Estimated by a model fitted to DFT

rhombohedral NaTmS2(10-14) grown on spinel MgIn2S4(100) by estimated r²SCAN+rVV10 => interface separation energy 0.57 J/m2
monoclinic InGa3N4(010) [wurtzite (11-20)] grown on orthorhombic Ta3N5(110) by estimated r²SCAN+rVV10 => interface separation energy 1.81 J/m2